# Approximate values from a learned model

ML-r2SCAN with HSE06 band edges predicts that the interface between ZrCr2 and Si (110) (remark: this method failed a lab check) has a Schottky barrier Φ_n of 0.37 eV.
ML-r²SCAN gives Ag3BrF3 (P3m1) a bulk elastic modulus of 48.1 GPa.
ML-r²SCAN predicts that Zr2ZnAs(001) (Cmcm) has a vacuum work function of 3.83 eV.
ML-r²SCAN predicts that La3Mg2Ga9 (Immm) has a bulk elastic modulus of 67 GPa.
ML-r2SCAN+rVV10 predicts that ScVIr2(110) (Fm-3m) has a γ_surf of 1.91 J m-2.
ML-r²SCAN gives CaAl12Ga24Ag2 (P4/m) an enthalpy of formation of 0.05 eV per atom.
ML-r2SCAN+rVV10 with HSE06 band edges predicts that a hexagonal AlN (0001)B/cubic ZrO2 (111) junction has a ΔE_v (AlN relative to ZrO2) of 0.41 eV.
ML-r²SCAN predicts that K2Sr3Ta2W2O15 (P-3m1) has an estimated bandgap energy of 2.92 eV.
ML-r²SCAN predicts that YFe4Al8Si (C2/m) has a plasma energy of 2.44 eV.
ML-r²SCAN predicts that the interface between Er3Si5 and AlGaN2 (0001) has an interfacial energy per unit area (γ_int) of 0.18 J m-2.
ML-r2SCAN+rVV10 with HSE06 band edges predicts that I4/mmm Ba2HfS4(001) on R-3m Bi2Se3(0001) has a ΔE_v (Ba2HfS4 relative to Bi2Se3) of 0.43 eV.
ML-r²SCAN predicts that a Ni3W gate electrode on a-ZrO2 (remark: a learned potential made the glass) has a work of separation W_sep without relaxation of 2.05 J m-2.
an ML model of the study of a defect (r2SCAN+rVV10, against HSE06's band edges) gives a substitutional Pd impurity at the Sn site (Pd_Sn) in CdSnSbP (Cc) (remark: further charges may be stable) a defect formation energy E_f (E_F at midgap, most favorable chemical potentials) of 2.22 eV.
ML-r²SCAN gives In8Ga5F (I-4) a plasma energy of 4.18 eV.
ML-r2SCAN+rVV10 with HSE06 band edges gives a tetragonal SrTiN2 (001)/hexagonal MoSe2 (0001) junction a ΔE_v (SrTiN2 relative to MoSe2) of 0.76 eV.
ML-r2SCAN+rVV10 predicts that Li7H5FN2Se (P2_1/c) has an effective mass of holes of 5.6 m0.
ML-r²SCAN gives amorphous SiO2/HfO2 with an oxide layer of 75% Sr and 25% Yb (remark: a learned potential made the glass; this method failed a lab check; the HfO2 is largely crystalline) a threshold voltage shift of -0.976 V.
ML-r2SCAN+rVV10 predicts that monoclinic MoO2 (010) on a cubic BaSnO3 (100) substrate (remark: this method failed a lab check) has a work of separation of 1.13 J m-2.
ML-r2SCAN+U predicts that Ca2CrNbO6 (Fm-3m) has an estimated bandgap energy of 2.12 eV.
ML-HSE gives InAsTe(210) (Pnma) (from the bulk band edges) an IP of 5.24 eV.
ML-r2SCAN+rVV10 gives a-MgBON (33.6 at.% Mg, 14.4 at.% B, 45.8 at.% O and 6.2 at.% N) (remark: a learned potential made the glass) an elastic modulus (E) of 109 GPa.
ML-r2SCAN+rVV10 with HSE06 band edges predicts that a film of cubic TiIr3 (100) on chalcopyrite CuBS2 (110) (remark: this method failed a lab check) has a Schottky barrier Φ_n of 1.36 eV.
ML-r²SCAN gives MnCo4(100) (I4/m) a vacuum work function of 4.04 eV.
ML-r²SCAN gives Fe2Co21C6 (Im-3m) an average linear thermal expansion coefficient at 300 K of 10.5 ×10⁻⁶ K⁻¹.